Estimates for ideal, clean interfaces

estimated r²SCAN+rVV10 predicts that P-3m1 TiS2(0001) with a P6/mmm MgB2(10-11) overlayer (remark: this method failed a lab check: work of separation) has a work of separation W_sep of 1.32 J m⁻².

estimated r²SCAN+rVV10 predicts that Pm-3m KMgH3(100) with an I4_1/a BaMoO4(001) overlayer has a work of separation W_sep of 0.52 J m⁻².

estimated r²SCAN+rVV10 gives Pnma GdGaO3(100) with a Pcca BiGaO3(001) overlayer a work of separation W_sep of 1.84 J m⁻².

estimated r²SCAN+rVV10 predicts that Pm-3m Ti3AlN(100) with a P6_3/mmc TiSe(10-10) overlayer has a work of separation W_sep of 1.88 J m⁻².

estimated r²SCAN+rVV10 predicts that P4/nmm PrOCl(001) with an I4/mmm Na2HgO2(001) overlayer has a work of separation W_sep of 0.22 J m⁻².

estimated r²SCAN+rVV10 gives P-31c Ti3O(10-11) with an I4/mmm TiAl3(101) overlayer a work of separation W_sep of 3.65 J m⁻².

estimated r²SCAN+rVV10 gives Immm CsS(101) with an Im-3m Li(110) overlayer (remark: this method failed a lab check: work of separation) a work of separation W_sep of 1.62 J m⁻².

estimated r²SCAN+rVV10 gives P4_2/mnm MoO2(101) with a Pm-3m HfIr3(110) overlayer a work of separation W_sep of 3.23 J m⁻².